Output of a DFT surrogate (not first-principles results)

| Crystal | Symmetry | Theory | Formation energy [eV per atom] |
|---|---|---|---|
| La8MgCu2 | C2/m, no. 12 | ML-r2SCAN | -0.05 |
| Se3H5F5O2S | P21/c, no. 14 | ML-r2SCAN+rVV10 | -1.16 |
| YSiBO5 | C2/c, no. 15 | ML-r2SCAN | -3.20 |
| Li4CoGa2 | R-3m, no. 166 | ML-r2SCAN | -0.18 |
| Y2MgAs2Se | R-3m, no. 166 | ML-r2SCAN+rVV10 | -1.67 |
| Cs3NaLi3LaCe3Se11 | P2221, no. 17 | ML-r2SCAN+rVV10 | -1.76 |
| Ce6HoS12 | R-3, no. 148 | ML-r2SCAN | -2.27 |
| Ti2NbC3 | P-3m1, no. 164 | ML-r2SCAN | -0.90 |